Approximate values: calculated results with some random noise added.

Checked the approximate HSE06 metastable (0/-) level relative to the valence band maximum for the Mg(Zr)-H(i) associate in m-zirconium dioxide and got 1.4 eV.
The value we adopt for the approximate r²SCAN upper bound for the barrier height of long-range 3-D migration of Zr migration by the interstitial mechanism in SiC (P63mc, 4H, charge +4) is about 3.48 eV.
System: the N(O)-Nb(Zr) associate in baddeleyite (zirconium dioxide) (remark: N_O–Nb_Zr(+6) may not be converged; N_O–Nb_Zr(+5) may not be converged); functional: approximate r²SCAN; (6+/5+) level relative to the valence band maximum: 0.2 eV.
At the approximate HSE06 level, the pair binding energy (neutral pair from neutral constituents, > 0 is attractive) for In on Cd's site next to P on Te's site in zinc-blende CdTe (F-43m) is about 2.56 eV.
The value we adopt for the approximate HSE06 with spin–orbit coupling shift in the Schottky barrier for electrons of As for Ge in the film (site 1, with 1 Ti and 4 Ge as neighbours) at a contact of amorphous Ti0.33(Si,Ge)0.67 on Si0.5Ge0.5, sample 2 is 0.00 eV.
Estimated conduction band discontinuity ΔEc (positive if higher in InSb) for F-43m InSb(111)A on Ibam SiS2(100) (approximate r2SCAN+rVV10 with HSE06 band edges): about -1.36 eV.
Result for Al on B's site next to O on N's site in h-BN (P63/mmc), approximate r²SCAN level, pair binding energy ((Al(B)-O(N))^{0} from Al(B)^{0} + O(N)^{0}, > 0 is attractive): 2.2 eV.
Question: For Sn in place of Ge or Si at the interface of Si0.5Ge0.5 on Si(110) (1.19×10¹⁴ per cm²) (remark: the alloy is an ordered stand-in), what is the E(Si site, interior of Si) − E(main interface site) in approximate r²SCAN? Answer: 0.05 eV.
Going by approximate r2SCAN+rVV10, the W_sep for rutile-type iridium oxide (110) on L12 ThRh3(100) should be about 3.7 J/m².
The entry for the C(N)-Li(Ga) associate in α-gallium nitride (remark: C_N–Li_Ga can rearrange into a lower defect) records the approximate HSE06 metastable (2+/+) level's depth below the conduction band minimum as 2.0 eV.
For Fe interstitial migration in bixbyite yttria (No. 206, charge state 0, unpaired electrons: 2), we find the approximate HSE06 barrier to long-range migration in three dimensions to be 1.1 eV.
Applied to Ca migration by the interstitial mechanism in GaP (F-43m, zinc-blende, charge +2), approximate HSE06 gives the barrier to long-range migration in three dimensions as about 1.83 eV.
Here the E(dopant in In0.5Ga0.5As) − E(dopant in InP) for Sn in place of Ga or In at the interface of In0.5Ga0.5As on InP(001) (1.43×10¹⁴ per cm²) is given by approximate HSE06 as -0.30 eV.
When pentatitanium trisilicide on top of zinc selenide (110) (remark: this method failed a lab check: a barrier's change between two contacts on one III–V crystal; this method failed a lab check: a barrier's change between two nitrides or other such compounds on Si or Ge) is treated with approximate r2SCAN with HSE06 band edges, the p-type barrier height is 1.18 eV.
For the shift in the Schottky barrier for electrons of an amorphous Ti0.50(Si,Ge)0.50 contact on Si0.5Ge0.5 (sample 2) with Al in place of the plane-2 Si atom at site 2 (adjacent to 1 Ti, 2 Ge and 2 Si), approximate HSE06 with spin–orbit coupling yields 0.2 eV.
The approximate r²SCAN number for the relative energy of the most stable configuration found at 3.73 Å separation (q = +1, closest pair set to zero) of O on N's site next to Sc on Ga's site in wurtzite GaN (P63mc) is about 0.4 eV.
